A fitted model's guesses for known or invented materials (not first-principles results):

According to an ML model of the study of adsorption in HSE06 (starting from r2SCAN+rVV10's structures), CrNb4S8(0001) surface in R-3 has an E_ads(S) from HSE06 of -0.45 eV.